Rough figures, taken from calculations and perturbed at random.

For migration of the Sn interstitial in ZnSe (q = 0), the approximate hybrid DFT (HSE06) migration barrier in all three dimensions is about 0.2 eV.
At the approximate r²SCAN+rVV10 with HSE06 band edges level, the valence-band offset (film minus the substrate) for GeO2(100) (P4_2/mnm) grown on InTaO4(010) (P2/c) is about -1.46 eV.
Approximate hybrid DFT (HSE06) metastable (2+/+) thermodynamic transition level below the conduction band edge for a defect pair of Be substituting for B and a N vacancy in h-BN: 5.48 eV.
Our approximate DFT (r2SCAN) estimate of the E_rel (lowest found at r = 4.01 Å, q = -2, zero at the nearest pair) for a defect pair of Al substituting for Si and N substituting for O in zircon-type ZrSiO4 is about -0.23 eV.
For reference, the approximate r²SCAN with HSE06 band edges n-type Schottky barrier for Si(001) contacted by Ta5Sb4 (remark: this method failed its lab check) is 0.6 eV.
The approximate r²SCAN+rVV10 with HSE06 band edges result for the p-type Schottky barrier of P63/mmc Ti3Al(20-21) on F-43m CdS(110) (remark: this method failed a lab check: a barrier's change between two metals on one substrate) is 2.2 eV.
